# Properties predicted by machine learning for known or invented materials (not simulated directly)

Formula, Symmetry, System, Functional, Work function [eV]
(11-20) InCu3Bi2 surface, P63/mmc, -, ML-r²SCAN, 4.2
(001) Co2GaSb surface, C2/m, -, ML-r²SCAN, 4.5
(011) MgFeGe2 surface, Cmcm, -, ML-r²SCAN, 4.1
TiMnBi6Te5, P3m1, (11-23) surface, ML-r²SCAN, 4.3
(10-11) SrRu2O8 surface, R-3, -, ML-r²SCAN, 6.0
Ho2MgGe2, P4/mbm, (100) surface, ML-r²SCAN, 3.9
(011) Ta3TiNbCo8Ru3 surface, Pm, -, ML-r²SCAN, 4.3
(100) Sc3AlSi3 surface, Pnma, -, ML-r²SCAN, 3.9
(110) Rh5In4Sn surface, P4/mmm, -, ML-r²SCAN, 4.7
(110) SrPt surface, Pm-3m, -, ML-PBEsol, 2.8
(001) As5Se5S2 surface, C2/m, -, ML-r2SCAN+rVV10, 4.8
(105) Y3Cu9Al2 surface, Immm, -, ML-r2SCAN+rVV10, 3.8